Please note that all values here are machine-learned estimates of the indicated method's results, not actual calculations or measurements. Some random noise has been added.

Estimated HSE06 predicts the binding energy (positive if they attract) (between neutral defects) for a cobalt interstitial defect neighboring a lithium interstitial defect in InP to be 0.72 eV.
We report the estimated HSE06 association energy for neutral pair from neutral constituents (energy cost of separating the pair) for Mg on B's site next to interstitial Al in cubic BAs (F-43m) as 2.59 eV.
Estimated HSE06 | a vacancy of Ga next to Sr on Ga's site in wurtzite GaN (P63mc) | binding energy of the complex (isolated defects minus complex) for neutral defects | 1.8 eV
Estimated HSE06 predicts the neutral-state binding energy for a pair of adjacent defects in single-layer MoSe2 comprising Ta on the Mo sublattice and the Bi-on-Se substitution to be 0.8 eV.
Estimated HSE06 binding energy (separated minus paired, all defects neutral) for a single Cl adatom in the first coordination shell of N at a site normally held by Se in single-layer WSe2: 1.11 eV.
The pairing energy for neutral pair from neutral constituents (energy released on pairing) for a defect pair of substitutional Cr on the W site and interstitial Hf in 2H-tungsten diselenide, according to estimated HSE06, is 0.9 eV.
In the case of Br on N's site next to P on N's site in BN (F-43m), the binding energy of the complex (isolated defects minus complex) for neutral pair from neutral constituents from estimated HSE06 is 1.4 eV.
The binding energy (positive if they attract) (between neutral defects) obtained with estimated HSE06 for a nearest-neighbor Ru_i–Al_i pair in zinc oxide is 1.2 eV.
For reference, the estimated HSE06 complex binding energy for neutral pair from neutral constituents (positive means attraction) for the Bi(Ga)–Hf(i) center in GaSb (gallium antimonide) is 0.5 eV.
Q: What is the estimated HSE06 binding energy (positive if they attract) (between neutral defects) for the (Se_O–Fe_i) defect complex in wurtzite beryllia? A: 0.8 eV.
